Predictions of a model fitted to DFT.

Q: What does ML-r²SCAN give for Ag3BSe4 (I-42m)?
A: The electronic density of states at the Fermi level N(E_F) is 0.8 per eV per atom.

Task: estimate the ML-r²SCAN result for Zr5MgSb3 (P63/mcm, no. 193).
Answer: electronic density of states at the Fermi level N(E_F) 0.46 per eV per atom

Q: What does ML-r²SCAN give for CaGa3(BO3)4 (I-4)?
A: The electronic density of states at the Fermi level N(E_F) is 0.25 per eV per atom.

Task: estimate the ML-r²SCAN result for VMoRhPt (Pmmm, no. 47).
Answer: electronic density of states at the Fermi level N(E_F) 0.55 per eV per atom